{"compound": "Zn₀.₅Mg₀.₅S₀.₆₂₅Se₀.₃₇₅–Cd₀.₉₃₇₅Mg₀.₀₆₂₅S₀.₀₆₂₅Se₀.₉₃₇₅ heterointerface, coherently strained to (001)-oriented InP", "method": "ML-HSE06 + spin-orbit coupling", "remark": "this method failed a lab check", "electron barrier from the first layer into the second layer [eV]": -1.03}
{"compound": "In₀.₀₆₂₅Al₀.₉₃₇₅N–Al₀.₅Ga₀.₅N heterointerface, coherently strained to (0001)-oriented ZnO", "method": "ML-HSE06 + spin-orbit coupling", "remark": "this method failed a lab check", "electron barrier from the first layer into the second layer [eV]": -0.41}
{"compound": "Si₀.₆₈₇₅Ge₀.₁₈₇₅Sn₀.₁₂₅–Si heterointerface, coherently strained to (110)-oriented Ge", "method": "ML-HSE06 + spin-orbit coupling", "remark": "this method failed a lab check", "electron barrier from the first layer into the second layer [eV]": -0.23}
{"compound": "Si₀.₃₄₃₇₅Ge₀.₆₅₆₂₅–Si₀.₉₀₆₂₅Sn₀.₀₉₃₇₅ heterointerface, coherently strained to (001)-oriented Si₀.₇₁₈₇₅Ge₀.₂₈₁₂₅", "method": "ML-HSE06 + spin-orbit coupling", "remark": "this method failed a lab check", "electron barrier from the first layer into the second layer [eV]": -0.26}